Task: estimate the ML-r2SCAN+rVV10 with HSE06 band edges result for Pnnm Pd2B(101) on I4/mmm Ba2SnO4(001), fit 2 (remark: this method failed a lab check).
Answer: n-SBH 2.09 eV

Q: What does ML-r2SCAN+rVV10 with HSE06 band edges give for hexagonal AlN(11-20) covered by hexagonal Nb4AlC3(0001), coincidence cell 4 (remark: this method failed a lab check)?
A: The n-SBH is 2.37 eV.

Task: estimate the ML-r2SCAN+rVV10 with HSE06 band edges result for tetragonal CaHCl(001) covered by orthorhombic Cu2SnTe3(010) (remark: this method failed a lab check).
Answer: n-SBH 2.61 eV

Task: estimate the ML-r2SCAN+rVV10 with HSE06 band edges result for trigonal SiO2(01-11) covered by hexagonal Mg(0001), coincidence cell 3 (remark: this method failed a lab check).
Answer: n-SBH 2.55 eV

Task: estimate the ML-r2SCAN+rVV10 with HSE06 band edges result for orthorhombic PdP2O6(010) covered by bct In(101) (remark: this method failed a lab check).
Answer: n-SBH 1.99 eV

Q: What does ML-r2SCAN+rVV10 with HSE06 band edges give for cubic CaF2(110) covered by hexagonal Zr5Ge3(10-10) (remark: this method failed a lab check)?
A: The n-SBH is 1.93 eV.

Q: What does ML-r2SCAN+rVV10 with HSE06 band edges give for rhombohedral SmSI(0001) covered by cubic Ca(111) (remark: this method failed a lab check; 4f levels left out)?
A: The n-SBH is 0.28 eV.

Task: estimate the ML-r2SCAN+rVV10 with HSE06 band edges result for wurtzite-stannite Cu2ZnSiS4(110) covered by tetragonal Y2BiO2(001) (remark: this method failed a lab check).
Answer: n-SBH 1.01 eV

Task: estimate the ML-r2SCAN+rVV10 with HSE06 band edges result for Fddd TiSi2(001) on R-3m NaYS2(0001) (remark: this method failed a lab check).
Answer: n-SBH 1.73 eV

Q: What does ML-r2SCAN+rVV10 with HSE06 band edges give for tetragonal SrS2(112) covered by cubic HoTl(110) (remark: this method failed a lab check; 4f levels left out)?
A: The n-SBH is 0.72 eV.

Q: What does ML-r2SCAN+rVV10 with HSE06 band edges give for rhombohedral Ga7Te10(01-12) covered by hexagonal Ta2AlC(0001) (remark: this method failed a lab check)?
A: The n-SBH is 0.89 eV.

Q: What does ML-r2SCAN+rVV10 with HSE06 band edges give for scheelite-type CaZnF4(001) covered by cubic LiZn(111) (remark: this method failed a lab check)?
A: The n-SBH is 0.93 eV.